Estimates for ideal, clean interfaces

formula	functional	remark	interfacial work of separation [J/m²]
PtCoO$_2$ (0001)/Co$_2$MnGa (110) junction	ML-estimated r²SCAN+rVV10	-	5.66
Co$_2$MnSn (110)/Cu$_2$CdSiTe$_4$ (001) junction	ML-estimated r²SCAN+rVV10	this method failed a lab check: work of separation	1.23
P4/mmm TiAlN2(001) [rock salt (100)] on P4/mmm NbRu(101)	ML-estimated r²SCAN+rVV10	-	3.87
CoSi$_2$ (111)/SrCl$_2$ (111) junction	ML-estimated r²SCAN+rVV10	this method failed a lab check: work of separation	0.31